Estimated by a model fitted to DFT

monoclinic ZrO2 (space group P21/c), complex of Ti substituting for Zr and Ti at a Zr site by ML-estimated HSE06 => pair binding energy (Ti_Zr(-1) + Ti_Zr(0) → Ti_Zr–Ti_Zr(-1)) 0.14 eV